Machine-learning estimates, not calculations

Formula	Functional	Work of separation W<sub>sep</sub> [J/m²]
tetragonal Gd<sub>2</sub>BiO<sub>2</sub>(101)/tetragonal NbRu(101) interface	estimated r2SCAN+rVV10	2.35
cubic Na(110)/hexagonal ZrTe(11-20) interface	estimated r2SCAN+rVV10	0.68